Q: What does ML-DFT (r2SCAN) give for the (011̄2) face of Ca1 F6 Se1 in R3̄ (from the bulk band edges)?
A: The ionization energy is 7.74 eV.

Task: estimate the ML-hybrid DFT (HSE06) result for the (010) face of S6 Sr3 Y2 in C2/c (from the bulk band edges).
Answer: ionization energy 5.12 eV

Task: estimate the ML-hybrid DFT (HSE06) result for the (01-1) surface of C12H8P8 in P-1 (from the bulk band edges).
Answer: ionization energy 5.47 eV

Task: estimate the ML-DFT (r2SCAN) result for the (110) face of O5 Si2 Sr1 in Pnma (from the bulk band edges).
Answer: ionization energy 7.76 eV

Q: What does ML-DFT (r2SCAN) give for the (201̄) face of Ag1 In1 O8 W2 in C2/m (from the bulk band edges)?
A: The ionization energy is 7.30 eV.

Q: What does ML-hybrid DFT (HSE06) give for the (11-2) surface of SnS2O6F2 in P21/c (from the bulk band edges)?
A: The ionization energy is 8.21 eV.

Task: estimate the ML-hybrid DFT (HSE06) result for the (1-11) surface of BaSb2F12 in P-1 (from the bulk band edges).
Answer: ionization energy 11.90 eV

Q: What does ML-hybrid DFT (HSE06) give for the (001) face of Ba1 Cd2 O7 Si2 in Cmcm (from the bulk band edges)?
A: The ionization energy is 6.81 eV.

Task: estimate the ML-r2SCAN+U result for the (113) face of Cr1 F1 O3 Se1 in Fdd2 (from the bulk band edges).
Answer: ionization energy 7.36 eV

Task: estimate the ML-hybrid DFT (HSE06) result for the (010) face of Ge1 O4 W1 in Pnna (from the bulk band edges).
Answer: ionization energy 5.86 eV

Q: What does ML-DFT (r2SCAN) give for the (101) face of calcium dihydroxide in Pnma (from the bulk band edges)?
A: The ionization energy is 5.81 eV.

Q: What does ML-DFT (r2SCAN) give for the (10-10) surface of BaYZn3AsO7 in P63mc (from the bulk band edges)?
A: The ionization energy is 5.27 eV.

Task: estimate the ML-hybrid DFT (HSE06) result for the (100) surface of MgTiO3 in Pnma (from the bulk band edges).
Answer: ionization energy 8.02 eV

Q: What does ML-DFT (r2SCAN) give for the (111) face of O3 Sn1 W1 in Pbam (from the bulk band edges)?
A: The ionization energy is 4.64 eV.

Q: What does ML-hybrid DFT (HSE06) give for the (102) face of Al2 Bi1 P5 Zn1 in I4̄2d (from the bulk band edges)?
A: The ionization energy is 5.38 eV.

Q: What does ML-DFT (r2SCAN) give for the (100) surface of BaZnSn2F8 in P-1 (from the bulk band edges)?
A: The ionization energy is 6.06 eV.

Q: What does ML-hybrid DFT (HSE06) give for the (101) face of Be1 Cd1 Te2 in I4̄2d (from the bulk band edges)?
A: The ionization energy is 5.74 eV.

Task: estimate the ML-r2SCAN+rVV10 result for the (331) face of Ag1 Sc1 Te2 in Fd3̄m (from the bulk band edges).
Answer: ionization energy 4.96 eV

Task: estimate the ML-r2SCAN+rVV10 result for the (301̄) face of Mg2 P2 Zn1 in P2₁/m (from the bulk band edges).
Answer: ionization energy 4.31 eV

Task: estimate the ML-hybrid DFT (HSE06) result for the (110) face of Li16 N8 S1 Ta2 in Imma (from the bulk band edges).
Answer: ionization energy 4.25 eV

Q: What does ML-r2SCAN+U give for the (010) surface of Ca2MnCo2Si3O12(OH) in P21/m (from the bulk band edges)?
A: The ionization energy is 6.13 eV.

Q: What does ML-hybrid DFT (HSE06) give for the (001) surface of Sr5Sb3F in I4/mcm (from the bulk band edges)?
A: The ionization energy is 4.05 eV.

Q: What does ML-DFT (r2SCAN) give for the (100) face of Eu1 La3 O14 Zr4 in F4̄3m (from the bulk band edges)?
A: The ionization energy is 4.59 eV.

Task: estimate the ML-hybrid DFT (HSE06) result for the (010) face of Bi1 F4 Rb1 in Pnma (from the bulk band edges).
Answer: ionization energy 7.21 eV

Task: estimate the ML-r2SCAN+rVV10 result for the (001) surface of ZnSiSb2 in I-42d (from the bulk band edges).
Answer: ionization energy 4.81 eV

Task: estimate the ML-hybrid DFT (HSE06) result for the (001) face of Hg3 Pr1 S3 in P2₁/c (from the bulk band edges) (remark: 4f levels left out).
Answer: ionization energy 5.97 eV

Task: estimate the ML-hybrid DFT (HSE06) result for the (100) face of dicobalt silicate in Pnma (from the bulk band edges).
Answer: ionization energy 5.96 eV

Task: estimate the ML-DFT (r2SCAN) result for the (111) surface of Ba2ZnWO6 in Fm-3m (from the bulk band edges).
Answer: ionization energy 4.77 eV

Q: What does ML-hybrid DFT (HSE06) give for the (10-16) surface of Si2S7 in P63/mmc (from the bulk band edges)?
A: The ionization energy is 6.45 eV.

Task: estimate the ML-hybrid DFT (HSE06) result for the (110) surface of Al2HfO5 in Pnnm (from the bulk band edges).
Answer: ionization energy 9.28 eV

Q: What does ML-DFT (r2SCAN) give for the (101̄0) face of As6 N8 O6 Sr3 in P3̄ (from the bulk band edges)?
A: The ionization energy is 5.56 eV.

Q: What does ML-r2SCAN+U give for the (0001) face of Ba1 H2 Mg3 O10 V2 in R3̄m (from the bulk band edges)?
A: The ionization energy is 5.77 eV.